Surrogate-model predictions

Task: estimate the ML-estimated r2SCAN+rVV10 result for Sb(0001) (R-3m) deposited on Ru(10-10) (P63/mmc).
Answer: work of separation 2.39 J/m²

Q: What does ML-estimated r2SCAN+rVV10 give for Ti2AlN(0001) (P63/mmc) deposited on YNiSb(110) (F-43m) (remark: this method failed a lab check: work of separation)?
A: The work of separation is 3.25 J/m².